1. a-Si–Al–O–N (22.4 at.% Si, 15.6 at.% Al, 49.6 at.% O and 12.4 at.% N): an ML model of a learned potential density ρ 2.63 g cm⁻³
2. WS2 monolayer in contact with As(0001): ML-r²SCAN+rVV10 with HSE06 band edges (remark: this method failed a lab check) n-type SBH 0.55 eV
3. crystalline Bi3Zr gate on a-Al2O3: ML-r2SCAN (remark: a learned potential made the glass; this method failed a lab check) metal gate effective work function 4.08 eV
4. Cu2La2O2SSe (space group P4mm): ML-GW (G0W0 from r²SCAN) estimated bandgap energy 2.49 eV